InP/Al0.8125Ga0.1875As0.125Sb0.875 interface, strained to Al0.5Ga0.5As0.25Sb0.75 (001)
functional: ML-HSE06 + spin-orbit coupling
remark: this method failed a lab check
valence band discontinuity ΔEv (positive if higher in InP): -0.61 eV

In0.5625Al0.4375As0.5625P0.4375/Al0.25Ga0.75As0.0625Sb0.9375 interface, strained to InP (001)
functional: ML-HSE06 + spin-orbit coupling
remark: this method failed a lab check
valence band discontinuity ΔEv (positive if higher in In0.5625Al0.4375As0.5625P0.4375): -1.08 eV

GaSb0.625As0.375/Mg0.625Hg0.375S interface, strained to InP (001)
functional: ML-HSE06 + spin-orbit coupling
remark: this method failed a lab check
valence band discontinuity ΔEv (positive if higher in GaAs0.375Sb0.625): 1.88 eV

In0.9375Ga0.0625As0.875Sb0.125/In0.4375Al0.1875Ga0.375As interface, strained to InAs (110)
functional: ML-HSE06 + spin-orbit coupling
remark: this method failed a lab check
valence band discontinuity ΔEv (positive if higher in In0.9375Ga0.0625As0.875Sb0.125): 0.10 eV

MgSe0.5625S0.4375/AlSb0.625P0.375 interface, strained to GaAs (110)
functional: ML-HSE06 + spin-orbit coupling
remark: this method failed a lab check
valence band discontinuity ΔEv (positive if higher in MgS0.4375Se0.5625): -2.42 eV

Al0.9375In0.0625Sb/Al0.1875In0.8125As interface, strained to ZnTe (001)
functional: ML-HSE06 + spin-orbit coupling
remark: this method failed a lab check
valence band discontinuity ΔEv (positive if higher in In0.0625Al0.9375Sb): 0.40 eV

In0.5Al0.5As/Al0.8125Ga0.1875As on GaAs(001)
functional: ML-HSE06 + spin-orbit coupling
remark: this method failed a lab check
valence band discontinuity ΔEv (positive if higher in In0.5Al0.5As): 0.34 eV

In0.875Ga0.125As/In0.625Al0.375As0.5Sb0.5 on GaSb(001)
functional: ML-HSE06 + spin-orbit coupling
remark: this method failed a lab check
valence band discontinuity ΔEv (positive if higher in In0.875Ga0.125As): -0.17 eV